BeAs₂ in C2/c, No. 15, Mo_As
functional: ML-HSE06
remark: further charges may be stable
transition level ε(0/1−) measured from the VBM: 0.7 eV

Cs4Al3InP2S16 in P1, Br on S's site
functional: ML-r2SCAN with HSE06 band edges
remark: further charges may be stable
transition level ε(0/1−) measured from the VBM: 1.8 eV

SiSeS in C2/m, Mn on Si's site
functional: ML-HSE06
remark: further charges may be stable
transition level ε(0/1−) measured from the VBM: 1.1 eV

Cu₁₅Ca₄O₂₀ in C2, No. 5, Va_Ca
functional: ML-r2SCAN with HSE06 band edges
remark: further charges may be stable
transition level ε(0/1−) measured from the VBM: 0.3 eV

BaSi2O2N2 in Pbcn, K on Ba's site
functional: ML-r2SCAN with HSE06 band edges
remark: further charges may be stable
transition level ε(0/1−) measured from the VBM: 0.9 eV

TbPO4 in I41/amd, Mg on Tb's site
functional: ML-r2SCAN with HSE06 band edges
remark: further charges may be stable; 4f levels left out
transition level ε(0/1−) measured from the VBM: 1.3 eV

GaZnKP₂ in I4̄m2, No. 119, P_K
functional: ML-r2SCAN+rVV10 with HSE06 band edges
remark: further charges may be stable
transition level ε(0/1−) measured from the VBM: 1.0 eV

PbCaF₆ in Fm3̄m, No. 225, Ni_Ca
functional: ML-r2SCAN with HSE06 band edges
remark: further charges may be stable
transition level ε(0/1−) measured from the VBM: 5.9 eV

Al₄Li₄Te₄SeO₃ in Pnnm, No. 58, Va_Li
functional: ML-HSE06
remark: further charges may be stable
transition level ε(0/1−) measured from the VBM: 0.5 eV

C6H6N4O4 in P-1, H vacancy
functional: ML-r2SCAN with HSE06 band edges
remark: further charges may be stable
transition level ε(0/1−) measured from the VBM: 2.5 eV

CdSnF6 in R-3, O on F's site
functional: ML-r2SCAN with HSE06 band edges
remark: further charges may be stable
transition level ε(0/1−) measured from the VBM: 4.2 eV

ZrLiRbF₆ in P3̄1c, No. 163, Ta_Zr
functional: ML-HSE06
remark: further charges may be stable
transition level ε(0/1−) measured from the VBM: 8.5 eV

YOF in P4/nmm, Zn on Y's site
functional: ML-HSE06
remark: further charges may be stable
transition level ε(0/1−) measured from the VBM: 0.9 eV

RhAs2 in P21/c, O on As's site
functional: ML-r2SCAN with HSE06 band edges
remark: further charges may be stable
transition level ε(0/1−) measured from the VBM: 0.3 eV

CdMg₃S₄ in P4̄3m, No. 215, Li_Cd
functional: ML-HSE06
remark: further charges may be stable
transition level ε(0/1−) measured from the VBM: 0.8 eV

TiGa₄O₈ in C2/m, No. 12, B_O
functional: ML-HSE06
remark: further charges may be stable
transition level ε(0/1−) measured from the VBM: 3.3 eV

WMgLu₂O₄N₂ in P2₁, No. 4, C_N
functional: ML-DD-RSH-CAM
remark: further charges may be stable
transition level ε(0/1−) measured from the VBM: 2.4 eV

AlCd₃NaS₅ in P1, No. 1, Va_Na
functional: ML-r2SCAN with HSE06 band edges
remark: further charges may be stable
transition level ε(0/1−) measured from the VBM: 0.7 eV

La₂O₃ in Ia3̄, No. 206, S_O
functional: ML-HSE06
remark: further charges may be stable
transition level ε(0/1−) measured from the VBM: 4.6 eV

GaAlBN3 in P1, Ag on B's site
functional: ML-HSE06
remark: further charges may be stable
transition level ε(0/1−) measured from the VBM: 1.7 eV

BS2 in P21/c, Cl on S's site
functional: ML-r2SCAN+rVV10 with HSE06 band edges
remark: further charges may be stable
transition level ε(0/1−) measured from the VBM: 1.6 eV

Ca6Bi2AsP in P21/c, C on Bi's site
functional: ML-r2SCAN+rVV10 with HSE06 band edges
remark: further charges may be stable
transition level ε(0/1−) measured from the VBM: 0.7 eV

Pt₂RbS₃ in R3̄m, No. 166, Hᵢ
functional: ML-r2SCAN with HSE06 band edges
remark: further charges may be stable
transition level ε(0/1−) measured from the VBM: 1.7 eV

Y₂O₃ in Ia3̄, No. 206, Nb_Y
functional: ML-HSE06
remark: further charges may be stable
transition level ε(0/1−) measured from the VBM: 5.1 eV